Estimates for ideal, clean interfaces

{"formula": "cubic calcium oxide (100)/tetragonal AlGaAs₂ (100) [zincblende (110)] junction", "xc": "ML-predicted r²SCAN+rVV10", "work of separation [J/m²]": 0.8}
{"formula": "tetragonal AgIn₅Se₈ (001)/hexagonal InGaO₃ (11-20) junction", "xc": "ML-predicted r²SCAN+rVV10", "work of separation [J/m²]": 0.63}
{"formula": "monoclinic CuAl (10-1)/orthorhombic disilicon dinitride oxide (110) junction", "xc": "ML-predicted r²SCAN+rVV10", "remark": "this method failed a lab check: work of separation", "work of separation [J/m²]": 1.86}
{"formula": "wolframite-type indium niobate (11-1)/rhombohedral SrZrN₂ (10-14) junction", "xc": "ML-predicted r²SCAN+rVV10", "work of separation [J/m²]": 1.94}
{"formula": "Fe2P-type palladium silicide (0001)/monoclinic niobium ditelluride (20-1) junction", "xc": "ML-predicted r²SCAN+rVV10", "work of separation [J/m²]": 1.37}
{"formula": "niobium (110)/niobium monoboride (010) stack", "xc": "ML-predicted r²SCAN+rVV10", "remark": "this method has passed no lab check, and failed one on pairs that react", "work of separation [J/m²]": 4.44}
{"formula": "orthorhombic titanium digermanide (111)/rhombohedral strontium nitride iodide (10-14) junction", "xc": "ML-predicted r²SCAN+rVV10", "remark": "this method failed a lab check: work of separation", "work of separation [J/m²]": 0.98}
{"formula": "face-centered cubic actinium (111)/rhombohedral indium monoselenide (0001) junction", "xc": "ML-predicted r²SCAN+rVV10", "remark": "this method failed a lab check: work of separation", "work of separation [J/m²]": 1.57}
{"formula": "palladium (001)/yttrium disilicate (111) stack", "xc": "ML-predicted r²SCAN+rVV10", "remark": "this method failed a lab check: a work of adhesion's change between two substrates", "work of separation [J/m²]": 0.99}
{"formula": "cubic Cu₃VS₄ (110)/cubic silicon (110) junction", "xc": "ML-predicted r²SCAN+rVV10", "work of separation [J/m²]": 1.24}
{"formula": "Co(0001) on Si2N2O(010) (sinoite structure)", "xc": "ML-predicted r²SCAN+rVV10", "remark": "this method failed its lab check", "work of separation [J/m²]": 2.46}
{"formula": "face-centered cubic platinum (111)/trigonal hafnium diselenide (0001) junction", "xc": "ML-predicted r²SCAN+rVV10", "remark": "this method failed a lab check: work of separation", "work of separation [J/m²]": 1.01}